Machine-learning estimates, not calculations

P4/mbm Hf3Ge2(100) on Im-3m V(110) | ML-predicted r2SCAN+rVV10 | work of separation 3.72 J/m²
orthorhombic V$_{3}$B$_{4}$(110) deposited on hexagonal C(0001) | ML-predicted r2SCAN+rVV10 | work of separation 0.4 J/m²
Fddd TiSi2(010) on Fm-3m Ni(100) | ML-predicted r2SCAN+rVV10 | work of separation 4.31 J/m²
Pnma TiB(210) on Fm-3m La(111) | ML-predicted r2SCAN+rVV10 | work of separation 2.7 J/m²
C15 YNi$_{2}$(110) deposited on cubic Sr$_{3}$SnO(110) | ML-predicted r2SCAN+rVV10 | work of separation 1.99 J/m²
MAX-phase Ti$_{2}$GaN(10$\bar{1}$1) deposited on tetragonal FePt(101) | ML-predicted r2SCAN+rVV10 | work of separation 3.3 J/m²
tetragonal Ba$_{3}$TiS$_{5}$(001) deposited on hexagonal SrCuAs(10$\bar{1}$0) | ML-predicted r2SCAN+rVV10 | work of separation 0.89 J/m²
bcc V(110) deposited on monoclinic TiO(20$\bar{1}$) | ML-predicted r2SCAN+rVV10 | work of separation 3.17 J/m²
rhombohedral LaCuO$_{3}$(11$\bar{2}$0) deposited on tetragonal Ir$_{3}$Si(001) | ML-predicted r2SCAN+rVV10 | work of separation 3.29 J/m²
TiSi$_{2}$(010) [Cmcm] deposited on hexagonal WB$_{2}$(0001) | ML-predicted r2SCAN+rVV10 | work of separation 5.29 J/m²
CuAu(101) on Sr2TiO4(001) (K2NiF4 structure) | ML-predicted r2SCAN+rVV10 (remark: this method failed a lab check: a work of adhesion's change between two substrates) | work of separation 0.89 J/m²
tetragonal BiOF(001) deposited on scheelite-type SrZnF$_{4}$(101) | ML-predicted r2SCAN+rVV10 | work of separation 0.68 J/m²
I4/mmm In(001) on Pm-3m Cu3Au(100) | ML-predicted r2SCAN+rVV10 | work of separation 2.33 J/m²
hexagonal NbAu$_{2}$(10$\bar{1}$1) deposited on hexagonal NbSi$_{2}$(10$\bar{1}$0) | ML-predicted r2SCAN+rVV10 | work of separation 3.19 J/m²
Cu(111) deposited on W$_{2}$C(111) (ζ-Fe2N type) | ML-predicted r2SCAN+rVV10 (remark: this method has passed no lab check, and failed one on pairs that react) | work of separation 3.15 J/m²
Pd(001) deposited on NiGe(011) (MnP type) | ML-predicted r2SCAN+rVV10 (remark: this method has passed no lab check, and failed one on pairs that react) | work of separation 3.49 J/m²
P6/mmm VB2(10-12) on Pm-3m SmRh(100) | ML-predicted r2SCAN+rVV10 | work of separation 4.35 J/m²
Cmcm LaRh(010) on Pnma Ir2Si(001) | ML-predicted r2SCAN+rVV10 | work of separation 3.14 J/m²
trigonal La$_{2}$O$_{2}$S(01$\bar{1}$1) deposited on perovskite CaSnO$_{3}$(010) | ML-predicted r2SCAN+rVV10 | work of separation 1.44 J/m²
L12 VIr$_{3}$(100) deposited on tetragonal Sr$_{3}$Ti$_{2}$O$_{7}$(001) | ML-predicted r2SCAN+rVV10 (remark: this method failed a lab check: work of separation) | work of separation 2.21 J/m²
I-42d AgAlTe2(110) on R-3m Sr2NBr(10-14) | ML-predicted r2SCAN+rVV10 | work of separation 0.69 J/m²
fcc Ag(110) deposited on L10 MnPt(001) | ML-predicted r2SCAN+rVV10 | work of separation 2.77 J/m²
F-43m ScPtSb(110) on C2221 Y3TaO7(100) | ML-predicted r2SCAN+rVV10 | work of separation 1.52 J/m²
P6/mmm HfB2(11-20) on C2/c Ta2O5(100) | ML-predicted r2SCAN+rVV10 (remark: this method failed a lab check: work of separation) | work of separation 2.06 J/m²
Fm-3m MgSe(100) on I-42d ZnGeP2(100) | ML-predicted r2SCAN+rVV10 | work of separation 0.7 J/m²
bcc W(110) deposited on tetragonal Ta$_{5}$Ge$_{3}$(110) | ML-predicted r2SCAN+rVV10 | work of separation 5.45 J/m²
ZrSi2-type HfGe$_{2}$(010) deposited on rhombohedral RbSmO$_{2}$(10$\bar{1}$4) | ML-predicted r2SCAN+rVV10 (remark: this method failed a lab check: work of separation) | work of separation 1.6 J/m²
Pa-3 CuS2(100) on Pnma Cs2S(001) | ML-predicted r2SCAN+rVV10 (remark: this method failed a lab check: work of separation) | work of separation 0.55 J/m²
Y(0001) on Ta2Si(112) (CuAl2 structure) | ML-predicted r2SCAN+rVV10 (remark: this method has passed no lab check, and failed one on pairs that react) | work of separation 3.17 J/m²
cubic PbSe(111) deposited on ε-GaSe(0001) | ML-predicted r2SCAN+rVV10 | work of separation 0.21 J/m²
Pnma Sb2Se3(101) on R-3m Ba3As2O8(01-12) | ML-predicted r2SCAN+rVV10 | work of separation 0.34 J/m²
monoclinic TaSb$_{2}$(10$\bar{1}$) deposited on tetragonal TiAl$_{3}$(001) | ML-predicted r2SCAN+rVV10 | work of separation 2.05 J/m²